Approximate values from a learned model for real and hypothetical materials (not first-principles results)

According to ML-r²SCAN, a solid solution of manganese in aluminum at a temperature of 800 K has a ΔG_seg (bulk → GB) of -0.09 eV.
According to ML-r2SCAN with hybrid band edges, the amorphous Al₀.₅Zr₀.₅O₁.₂₇N₀.₃₂/SiGe heterojunction (remark: a learned potential made the glass; this method failed a lab check) has a conduction band offset (CBO, Al₀.₅Zr₀.₅O₁.₂₇N₀.₃₂ relative to SiGe) of 1.42 eV.
According to ML-HSE06, interstitial Te in Fe3BeTe4 (I-42m) (remark: further charges may be stable) has a (+1/0) thermodynamic transition level above the valence band edge of 0.31 eV.
According to ML-TASK, orthorhombic SrWSiN₄ (Cmc2₁, no. 36) has a predicted band gap of 3.13 eV.
According to ML-r²SCAN, amorphous HfO₂ with a Ba₃Au overlayer, with 2 O/nm² at the interface (remark: a learned potential made the glass; this method failed a lab check) has an eWF of 3.30 eV.
According to ML-r²SCAN, triclinic AgVI₅ (P1̄, no. 2) has a bulk elastic modulus of 11.1 GPa.
According to ML-LDA, Zr20Zn4Ge9P3 (P-4m2) has a predicted band gap of 0.00 eV.
At the ML-r2SCAN+U level, trigonal Ni₂SnO₅ (P3̄m1, no. 164) shows a shear modulus of 53 GPa.
According to ML-r2SCAN+rVV10, amorphous Al34Ti30Zr26Ga10 oxide (remark: a learned potential made the glass) has a density (d) of 4.28 g/cm³.
According to ML-HSE06, monoclinic C₇H₁₆N₂O₉ (P2₁/m, no. 11) has a predicted band gap of 5.74 eV.
According to an ML model of a learned potential, amorphous silicon aluminum titanium oxynitride (Si₀.₅Al₀.₄₇Ti₀.₀₃O₀.₉₃₈N₀.₅₅₁) has a mass per unit volume of 2.82 g/cm³.
According to ML-r²SCAN, Ta6RhPd (Pm-3) has a predicted band gap of 0.00 eV.
According to ML-HSE06, a cubic MgCa₂O₄(100) slab (Fd3̄m, no. 227) (from the bulk band edges) has an ionisation energy of 5.73 eV.
At the ML-r2SCAN+rVV10 with HSE06 band edges level, Li on As's site in AgGa3As2Se2 (Fmm2) (remark: further charges may be stable) shows a (0/-1) thermodynamic transition level above the valence band edge of 0.28 eV.
According to ML-r2SCAN+rVV10, Pnma BaH2(100) on P-4m2 AlInAs2(112) [zincblende (110)] (remark: this method failed a lab check) has a work of separation per unit area of 1.31 J/m^2.
At the ML-HSE06 level, hexagonal Zr₂CSe (P6₃/mmc, no. 194) shows a predicted band gap of 0.00 eV.